Estimates, from a fitted model

ML-estimated band gap [eV]
Nb<sub>2</sub>Na<sub>3</sub>Cu<sub>0.8</sub>Ni<sub>0.2</sub>As<sub>12</sub>, 0.95
Sn<sub>0.11</sub>Ca<sub>0.89</sub>Se, 2.85
Ge<sub>0.01</sub>Si<sub>0.99</sub>, 1.11
MoO<sub>7</sub>SZn<sub>2</sub>, 4.35
Na<sub>10</sub>Zn<sub>1.6</sub>Cd<sub>2.4</sub>Si<sub>4</sub>S<sub>17</sub>, 3.36
O<sub>6</sub>Sb<sub>2</sub>Sn, 2.75
C<sub>3</sub>N<sub>10</sub>Si<sub>2</sub>Zn<sub>5</sub>, 4.24
RbPbTeO3F, 3.47